At the ML-r²SCAN+rVV10 level, the (100) surface of Ba10Fe5Bi2Sb3Te10Se15 in P-1 (from the bulk band edges) shows an ionization potential of 4.65 eV.